Formula; Space group; Method; Average linear CTE at room temperature (r2SCAN) [×10⁻⁶ K⁻¹]
Co1 Pb1 Zn3; #221; ML-r²SCAN, quasi-harmonic to first order; 16.3